# Predictions of a model fitted to DFT for possibly hypothetical materials (not calculations)

With ML-HSE06 hybrid DFT, we obtain for AsPb4SeF2 [P-1] a predicted band gap of 0.13 eV.
Calculations on the amorphous Be0.6Ta0.4O1.6/1L MoS2 insulator-semiconductor interface with ML-r²SCAN with hybrid band edges (remark: a learned potential made the glass; this method failed a lab check) yield an electron tunneling barrier of 1.90 eV.
With ML-r2SCAN meta-GGA, we obtain for In2AsP(001) covered by Ni4B3 an interface energy of 1.15 J m-2.
Calculations on Ra2Ir2O7 [Fd-3m] with ML-DFT (PBEsol) yield a K0 of 151 GPa.
With ML-r2SCAN meta-GGA, we obtain for Y4AcS7 [Cm] a K0 of 76 GPa.
Calculations on Cu3ZnFe3Sn [R-3m] with ML-r2SCAN meta-GGA yield an E_form of 0.08 eV per atom.
With ML-r²SCAN+rVV10, we obtain for 1L PbI2/Hf(0001) an energy per unit area to separate the interface into unrelaxed slabs of 2.65 J m-2.
Calculations on CuTiSe [Pnma] with ML-r2SCAN meta-GGA yield a predicted band gap of 0.00 eV.
Calculations on Si0.62Ca0.26B0.12O0.929N0.5 glass with ML-r²SCAN+rVV10 (remark: a learned potential made the glass) yield a Young's modulus of 96 GPa.
With ML-HSE06+SOC, we obtain for In0.4375Ga0.5625As/Hg0.0625Zn0.25Cd0.6875S0.0625Se0.9375 on InP(001) (remark: this method failed a lab check) a valence band offset ΔEv (positive if lower in Hg0.0625Zn0.25Cd0.6875S0.0625Se0.9375) of 0.74 eV.
Calculations on Rb2SnCl4 [Fmm2] with ML-r²SCAN+rVV10 yield a K0 of 16.4 GPa.
Calculations on Cr4Ti5GeO18 [P-1] with ML-r²SCAN+U yield a rigidity modulus of 112 GPa.
Calculations on VTeOF7 [Cm] with ML-DD-r²SCANH with spin-orbit coupling yield a predicted band gap of 6.86 eV.
With an ML model of a dielectric-dependent hybrid+SOC, we obtain for Ca0.5Pb0.5SnO3/Ba0.5Pb0.5Hf0.25Ge0.75O3 on Sr0.5Pb0.5HfO3(001) (remark: this method failed a lab check) a valence band offset ΔEv (positive if lower in Ba0.5Pb0.5Hf0.25Ge0.75O3) of 0.14 eV.
Calculations on Ba5SbGe2 [I4/mcm] with ML-r2SCAN meta-GGA yield a rigidity modulus of 17.1 GPa.
With ML-r2SCAN meta-GGA, we obtain for Li3GaHfO5 [Cm] a rigidity modulus of 71 GPa.
Calculations on a neutral vacancy on the Mo sublattice in DyMoGa [P4/nmm] (Mo-rich) with ML-r2SCAN meta-GGA yield a defect formation energy of 2.13 eV.
Calculations on CuGe2O5 (11-26) [R3m] with ML-r²SCAN+U yield a surface energy σ of 0.78 J m-2.
Calculations on the dilute limit of In doping in bcc hafnium metal with ML-r2SCAN meta-GGA yield an enthalpy of solution from the pure element of -0.64 eV.
With ML-r2SCAN meta-GGA, we obtain for the (113) surface of Sc2TiPtN [P4/mmm] an electron work function of 3.14 eV.
With ML-r²SCAN+rVV10, we obtain for Pnma Ni3B(010) on Pm-3m ScRh3(111) (remark: this method failed a lab check) a work of separation of 4.62 J m-2.
With ML-r²SCAN+rVV10 with HSE06 band edges, we obtain for the interface between Au(111) and YTaO4(010) (M′-fergusonite structure) an n-type Schottky barrier of 1.93 eV.
With ML-HSE06 hybrid DFT, we obtain for La4Si2O7Se3 [I41/amd] a high-frequency dielectric constant ε∞ of 4.94.
With ML-r2SCAN meta-GGA, we obtain for Na5Li2In3Ag2F18 [R3] an E_form of -2.69 eV per atom.
Calculations on the H interstitial in TiGeO4 [Cm] with ML-HSE06 hybrid DFT (remark: further charges may be stable) yield an E(+/0) - E_VBM of 3.13 eV.
Calculations on O vacancy in SrCa5O6 [C2/m] with ML-HSE06 hybrid DFT (remark: further charges may be stable) yield an E(+/0) - E_VBM of 3.95 eV.
Calculations on Ge(111) covered by Mo3Ge with ML-r²SCAN with HSE06 band edges (remark: this method failed a lab check) yield an n-type Schottky barrier of 0.62 eV.
Calculations on Ca4AgTe2IBr4 [P-3m1] with ML-r²SCAN+rVV10 yield a K0 of 22.0 GPa.
With ML-r2SCAN meta-GGA, we obtain for Si and Co on each other's sites in Co2Si [I4/mcm] (charge: 0) a formation energy of a pair of neighbouring anti-site defects of 1.88 eV.
With ML-r²SCAN+U, we obtain for LiMg12Ni4TcN18 [P4/nmm] a K0 of 153 GPa.
Calculations on YAcGaN3 [C2/c] with ML-r²SCAN+rVV10 yield a κL (avg., isotopically pure, 300 K, r2SCAN-BTE) of 3.6 W/mK.
Calculations on 4H-SiC(0001) covered by Ti3Cu4 with ML-r²SCAN with HSE06 band edges (remark: this method failed a lab check) yield an n-type Schottky barrier of 1.22 eV.